Estimates for ideal, clean interfaces

formula	functional	remark	ideal work of separation (W_sep) [J m-2]
Pbcn FeAl3Si2(110) on R-3m RbSmSe2(10-14)	ML-estimated r²SCAN+rVV10	this method failed a lab check: work of separation	0.9
Pm-3m NdB6(111) on P-3m1 PtSe2(0001)	ML-estimated r²SCAN+rVV10	-	0.6